TaSi₁₅B₁₆(010) slab in #8 by ML-DFT-r2SCAN -> surface energy 1.98 J/m²
tilasite (CaMg(AsO₄)F), B on the As site (B_As) by ML-DFT-HSE06 (remark: further charges may be stable) -> transition level above valence band (0/-1) 1.76 eV
HfZrN2 in P63/mmc, (10-10) surface by ML-DFT-r2SCAN -> work function 3.03 eV
gallium (Ga) in #191, dilute limit of Al doping by ML-DFT-r2SCAN -> heat of solution from its element 0.29 eV
AlAs₁₋ₓPₓ (x = 0.25)/AlAs₁₋ₓPₓ (x = 0.8125) heterojunction, pseudomorphic on AlSb(001) by ML-HSE06+SOC (remark: this method failed a lab check) -> electron barrier from the first layer into the second -0.12 eV
P6/mmm ThNi2(10-10) on P63/mmc Tm(0001), fit 4 by ML-r2SCAN+rVV10 (remark: this method failed a lab check) -> work of separation 4.32 J/m²
Cmcm ScSi(010) on F-43m Li2AgSb(100), fit 3 by ML-r2SCAN+rVV10 (remark: this method failed a lab check) -> work of separation 1.33 J/m²
LaBiO₂ in #11 by ML-r2SCAN+rVV10 -> plasma frequency 4.30 eV